A fitted model's guesses for real and hypothetical materials (not calculations).

We ran ML-r2SCAN with HSE06 band edges on MgAu on ZnO(000-1) (remark: this method failed a lab check) and found that its Ec − EF at the interface is 0.12 eV. We ran ML-r2SCAN+U on a neutral O vacancy in NiAlO(AsO4) (P-1) (O-rich) and found that its formation energy E_f is 2.71 eV. When a H(i) center in Na2S (sodium sulphide) (P43212) is calculated with ML-r2SCAN with HSE06 band edges (remark: further charges may be stable), the (-/0) level relative to the valence band maximum is 2.39 eV. When melt-quenched amorphous IGZO (In:Zn:Ga = 57:36:7) is calculated with ML-r2SCAN (remark: a learned potential made the glass), the ε(0) is 14.8. When S on F's site in BaZnF4 (Cmc21) is calculated with ML-HSE06 (remark: further charges may be stable), the (-/0) level relative to the valence band maximum is 2.90 eV. We ran ML-r2SCAN+rVV10 on Cu3TaS4 (copper tantalum sulfide) (P-43m) and found that its r2SCAN-BTE orientationally averaged lattice thermal conductivity at 300 K in the isotopically pure limit is 5.3 W/(m K). We ran ML-r2SCAN on a neutral V(P) center in Cs3Lu(PO4)2 (P-3) (P-rich) and found that its formation energy E_f is 12.79 eV. We ran ML-HSE06 + SOC on an AlAs/Al0.1875In0.8125P heterostructure, pseudomorphic on InAs(110) (remark: this method failed a lab check) and found that its valence band step from In0.8125Al0.1875P to AlAs is 0.10 eV. When a Ho(Zn) center in ZnV2O6 (zinc metavanadate) (C2/m) is calculated with ML-r2SCAN with HSE06 band edges (remark: further charges may be stable; 4f levels left out), the (0/+) level relative to the valence band maximum is 2.76 eV. We ran ML-r2SCAN+rVV10 with HSE06 band edges on the Ta2Se/single-layer α-In2Se3 (octahedral In down) junction (remark: this method failed a lab check) and found that its Ec − EF at the interface is -0.44 eV. When amorphous SiO2/HfO2 with an oxide layer of 75% Mo and 25% Sm is calculated with ML-r2SCAN (remark: a learned potential made the glass; this method failed a lab check; the HfO2 is largely crystalline), the Vth shift is -0.301 V. We ran ML-r2SCAN on Y3PdZn3Ge2 (P-62m) and found that its plasma energy ħω_p is 2.79 eV. We ran ML-r2SCAN on paired K-on-In and In-on-K antisites in KInSiTe4 (I222) (charge: 0) and found that its swap energy ΔE_swap for two nearby atoms is 2.35 eV. When Sc3MgN2 (P63/mmc) is calculated with ML-r2SCAN, the estimated energy gap is 0.00 eV. When Sr2HCl2F (P-4m2) is calculated with ML-r2SCAN, the effective mass (holes) is 4.1 m0. When ScBiAl4 (Cmcm) is calculated with ML-r2SCAN, the estimated energy gap is 0.00 eV.